# Properties predicted by machine learning for known or invented materials

A (001)-oriented surface of Ca2AgScSe4 (P4/mmm) was studied in an ML model of the study of adsorption in HSE06 (starting from r2SCAN's structures), where its ΔE_ads(CO) at the HSE06 level equals -0.47 eV.

Within an ML model of the study of adsorption in HSE06+D4 (starting from r2SCAN's structures), a (131)-oriented surface of Ca7Al4CoGe8 (Aea2) is found to have a ΔE_ads(OH) at the HSE06-D4 level of -1.98 eV.

Within ML-RPBE, a (01-1)-oriented surface of Th4Al15Pt6 (P-1) is found to have a RPBE adsorption energy of CO of -1.18 eV.

A (0001)-oriented surface of CdMoN2 (P63/mmc) was studied in ML-r²SCAN, where its r²SCAN adsorption energy of CH3 equals 0.46 eV.